Values estimated by a neural network for real and hypothetical materials (not calculations).

Calculations on Ca(BF4)2 (space group P21/c) with ML-DFT (r2SCAN) yield a static dielectric constant of 4.6.
With ML-DFT (r2SCAN), we obtain for AuNaSe₂ (space group P2₁/c, no. 14) a static dielectric constant of 14.
Calculations on Mg₃Cs₄F₁₀ (space group Cmce, no. 64) with ML-DFT (r2SCAN) yield a static dielectric constant of 7.
Calculations on CuFe₆Mn₃O₁₄ (space group Amm2, no. 38) with ML-r2SCAN+U and HSE06 yield a static dielectric constant of 16.
With ML-DFT (r2SCAN), we obtain for Ag2HgSiS4 (space group Cm) a static dielectric constant of 14.
Calculations on FeBeF₅ (space group Pnma, no. 62) with ML-r2SCAN+U and HSE06 yield a static dielectric constant of 5.9.
Calculations on Fe₂GeO₃ (space group P1̄, no. 2) with ML-r2SCAN+U and HSE06 yield a static dielectric constant of 13.
With ML-hybrid DFT (HSE06), we obtain for BiHoYBSe₆ (space group R3c, no. 161) a static dielectric constant of 17.
Calculations on C₁₆H₆S₆ (space group P2/c, no. 13) with ML-r2SCAN and r2SCAN+rVV10 yield a static dielectric constant of 4.7.
Calculations on ScOCl (space group P4/nmm, no. 129) with ML-r2SCAN and r2SCAN+rVV10 yield a static dielectric constant of 13.
Calculations on ReNbO₄ (space group I4₁md, no. 109) with ML-PBEsol+U yield a static dielectric constant of 38.
Calculations on ZnGa2S4 (space group P-3m1) with ML-r2SCAN and r2SCAN+rVV10 yield a static dielectric constant of 10.